| compound | space group | system | method | remark | result |
|---|---|---|---|---|---|
| amorphous aluminum silicon oxynitride (Al0.61Si0.39O1.051N0.429) | - | - | ML-r2SCAN+rVV10 | a learned potential made the glass | density 2.95 g/cm³ |
| B2W3 | P4/mbm | neutral vacant B site (Va_B), B-rich | ML-DFT-r2SCAN | - | defect formation energy 0.51 eV |